Estimated by a model fitted to DFT

Task: estimate the ML-estimated r2SCAN+rVV10 result for orthorhombic IrSi (101) on TiSi2 (010) (Fddd).
Answer: ideal work of separation (W_sep) 3.13 J/m^2

Task: estimate the ML-estimated r2SCAN+rVV10 result for C2/m Nb6C5(021) on Pmmn TaNi3(100).
Answer: ideal work of separation (W_sep) 3.69 J/m^2